Estimated by a model fitted to DFT

With ML-predicted HSE06, we obtain for the Ge_Al-Se_O complex in α-Al2O3 (remark: shallow levels aren't counted) a ε(+2/+1) measured down from the conduction band edge of 6.91 eV.
Calculations on phosphorus at an oxygen site paired with a copper atom at an interstitial site in α-quartz SiO2 in P3221 with ML-HSE06 yield a binding energy of the +3 complex of -0.97 eV.
With ML-HSE06, we obtain for Pt migration by the interstitial mechanism in LiTaO3 in R3c (rhombohedral, charge +2) a diffusion barrier of 2.22 eV.
Calculations on a pair made of a Li interstitial and a vanadium interstitial in rutile germanium dioxide with ML-estimated hybrid DFT (HSE06) (remark: shallow levels aren't counted) yield a (3+/2+) CTL above the VBM of 2.35 eV.
With ML-estimated HSE06, we obtain for a complex of titanium substituting for germanium and interstitial fluorine in germanium a pair binding energy (Ti_Ge(0) + F_i(-1) → Ti_Ge–F_i(-1)) of 0.5 eV.
With surrogate HSE06, we obtain for hafnium in place of one zirconium atom next to substitutional rhenium on the zirconium sublattice in monoclinic ZrO2 in P21/c a fixed-charge binding energy (q = -1) of 0.02 eV.
Calculations on interstitial F atoms with charge +1 in GaN (wurtzite) with estimated r2SCAN yield a migration barrier of 1.82 eV.
Calculations on the nearest-neighbour configuration of Y on the Hf sublattice and the S_O substitutional defect in monoclinic HfO2 with estimated HSE06 (remark: shallow levels aren't counted) yield an energy of the +1/-1 transition above the valence band top of 2.29 eV.
Calculations on Ge hopping via vacancies in CaF2 in Fm-3m (fluorite-type, on Ca's site, paired with a vacancy of Ca, charge -2) with ML-estimated HSE06 yield an activation energy for migration of 1.74 eV.
Calculations on a nearest-neighbor pair of interstitial C and Mo replacing a C atom in diamond with ML-predicted HSE06 yield a defect-pair binding energy for Mo_C(0) + C_i(0) → Mo_C–C_i(0) of 5.05 eV.
Calculations on B on Si's site next to Na on Hf's site in zircon-type HfSiO4 with ML-HSE06 (remark: shallow levels aren't counted) yield a charge transition level (-1/-2) below the conduction band minimum of 5.64 eV.
Calculations on substitutional F on the W sublattice diffusing with a W vacancy in bcc W with estimated r2SCAN yield a long-range migration barrier of 1.63 eV.
Calculations on the Pt interstitial carrying total charge +2 in zinc-blende BAs with ML-estimated r2SCAN yield a long-range migration barrier of 1.66 eV.
Calculations on the 1NN complex of Na at a site normally held by Zr with the Ti_Hf substitutional defect in HfZrO4 in Pc (an ordered alloy) with ML-estimated HSE06 yield a binding energy (positive if they attract) (Na_Zr(-3) + Ti_Hf(0) → Na_Zr–Ti_Hf(-3)) of 0.37 eV.
With surrogate HSE06, we obtain for a nearest-neighbor pair of zirconium in place of one boron atom and silicon at a boron site in cubic BN a reaction energy gain for Si_B(0) + Zr_B(-1) → Si_B–Zr_B(-1) of 1.62 eV.
With estimated HSE06, we obtain for F on O's site next to a vacancy of Mg in rock-salt MgO a binding energy associated with F_O(+1) + v_Mg(-1) → F_O–v_Mg(0) of 1.02 eV.
Calculations on Ti on Zn's site next to interstitial Na in zinc-blende ZnS in F-43m with ML-HSE06 yield a binding energy (positive if they attract) (between neutral defects) of 0.76 eV.
With ML-predicted r2SCAN, we obtain for Ga migration by the interstitial mechanism in BeO in P63mc (wurtzite, charge +1) a migration barrier of 0.95 eV.
With ML-HSE06, we obtain for Mn on Ga's site next to Si on Ga's site in beta-Ga2O3 in C2/m (remark: shallow levels aren't counted) a +2/+1 ionization level above the VBM of 1.36 eV.
Calculations on the Be_i-Ni_i pair in wurtzite ZnO with surrogate HSE06 yield a binding energy (positive if they attract) (Be_i(+2) + Ni_i(+1) → Be_i–Ni_i(+3)) of -0.98 eV.
With ML-estimated HSE06, we obtain for the nearest-neighbour configuration of the C_P substitutional defect and a vacant Ga site in zinc-blende GaP (remark: shallow levels aren't counted) a ε(-1/-2) measured down from the conduction band edge of 1.32 eV.
With ML-predicted HSE06, we obtain for W migration by the interstitial mechanism in TiO2 in I41/amd (anatase, charge +2) an energy barrier for diffusion (excluding formation) of 1.93 eV.
Calculations on Pt_Si + V_Si complex in NiSi in Pnma (orthorhombic) with ML-predicted r2SCAN yield a migration energy of 1.8 eV.
With estimated HSE06, we obtain for the F_P-Be_i pair in zinc-blende InP in F-43m a binding energy for F_P(0) + Be_i(0) → F_P–Be_i(0) of 1.38 eV.
Calculations on Co on C's site next to a vacancy of Si in 4H-SiC with surrogate HSE06 (remark: shallow levels aren't counted) yield a -1/-2 level relative to the VBM of 2.48 eV.
Calculations on one C atom in place of a host O atom with Be occupying one La site as its nearest neighbour in hexagonal La2O3 with ML-HSE06 (remark: shallow levels aren't counted) yield a +3/+1 thermodynamic level (from VBM) of 3.23 eV.
Calculations on silver in place of one silicon atom paired with palladium on the silicon site in silicon with ML-HSE06 yield a binding energy (positive if they attract) (Fermi level at the valence band's top) of 1.34 eV.
Calculations on Zr migration by the interstitial mechanism in ZnSe in F-43m (zinc-blende, charge +2) with ML-predicted HSE06 yield a long-range migration barrier of 1.4 eV.
Calculations on a single Si atom replacing Ga and substitutional Ge on the Ga site on neighbouring sites in zinc-blende GaAs with ML-predicted HSE06 yield a binding energy associated with Ge_Ga(+1) + Si_Ga(+1) → Ge_Ga–Si_Ga(+2) of -0.29 eV.
With ML-estimated HSE06, we obtain for the Cd-on-Si substitution and a single Hf atom replacing Si on neighbouring sites in β-Si3N4 a binding energy associated with Cd_Si(0) + Hf_Si(0) → Cd_Si–Hf_Si(0) of 0.38 eV.
With ML-HSE06, we obtain for a complex of Sc substituting for Ti and the Ba_Ti substitutional defect at nearest-neighbour separation in tetragonal SrTiO3 a pair binding energy for a Fermi level at the host's own trapped hole's level of 0.25 eV.
With ML-HSE06, we obtain for a vacancy on the O sublattice as a nearest neighbour of the C-on-O substitution in rhombohedral perovskite LaAlO3 a binding energy (positive if they attract) (C_O(+6) + v_O(+2) → C_O–v_O(+8)) of -1.55 eV.